{"compound": "SrCa8Ag2", "space_group": "P-3c1, trigonal", "method": "ML-r2SCAN", "shear modulus [GPa]": 8.0}
{"compound": "monolayer MoS2 on HfSiS", "method": "ML-r2SCAN+rVV10 with HSE06 band edges", "remark": "this method failed a lab check", "electron barrier height [eV]": 0.66}